Estimates for ideal, clean interfaces

{"formula": "C2/m NbTe₂ (201̄) on P3̄m1 Ta₂C (0001)", "xc": "ML-estimated r²SCAN+rVV10", "work of separation [J/m2]": 2}
{"formula": "F4̄3m GaAs (111)A on Pnma SnS (100)", "xc": "ML-estimated r²SCAN+rVV10", "work of separation [J/m2]": 0.4}
{"formula": "Pm3̄m ZrRu (111) on Cmcm NiB (111)", "xc": "ML-estimated r²SCAN+rVV10", "work of separation [J/m2]": 4.3}
{"formula": "I4/m Ti₄O₅ (100) on Cmcm InVO₄ (010)", "xc": "ML-estimated r²SCAN+rVV10", "remark": "this method failed a lab check: work of separation", "work of separation [J/m2]": 2.5}
{"formula": "I4/mcm Zr₂Si (001) on Pm3̄m LaCd (110)", "xc": "ML-estimated r²SCAN+rVV10", "work of separation [J/m2]": 2.4}
{"formula": "R3̄m Al₄C₃ (0001) on I4₁/a SrZnF₄ (001)", "xc": "ML-estimated r²SCAN+rVV10", "work of separation [J/m2]": 0.8}
{"formula": "Im-3m Li(111) on C2/c Pd5B2(201)", "xc": "ML-estimated r²SCAN+rVV10", "work of separation [J/m2]": 2.8}
{"formula": "P6₃/mcm Ta₅N₆ (101̄0) on Fd3̄m YRh₂ (100)", "xc": "ML-estimated r²SCAN+rVV10", "work of separation [J/m2]": 4}
{"formula": "Pnnm RuSb2(110) on R-3m Sr3V2O8(01-12)", "xc": "ML-estimated r²SCAN+rVV10", "work of separation [J/m2]": 0.6}
{"formula": "R3̄m KYS₂ (101̄1) on R3̄m Ge₄As₂Te₇ (0001)", "xc": "ML-estimated r²SCAN+rVV10", "work of separation [J/m2]": 0.2}
{"formula": "Immm Rb₂PtS₂ (011) on R3̄m CsICl₂ (011̄2)", "xc": "ML-estimated r²SCAN+rVV10", "work of separation [J/m2]": 0.3}
{"formula": "P6/mmm YCo5(10-10) on P-3m1 MgBr2(0001)", "xc": "ML-estimated r²SCAN+rVV10", "remark": "this method failed a lab check: work of separation", "work of separation [J/m2]": 0.4}